Estimates, from a fitted model

# ML-estimated Debye temperature [kelvins]; ML-estimated thermal conductivity [W/mK]
Ir2Tb5O12 (C2/m, no. 12): 371 3.4
K2AsGa: 207 1.5
Te2Pt0.73Au0.27: 196 2.3
Sn3MnYb5 (P6_3/mcm, no. 193): 197 1.3
YNi4Sb12: 271 10
IrTc2Zr (Fm-3m, no. 225): 293 15
Ni0.4Pd0.6: 330 90
KReS4: 170 2.0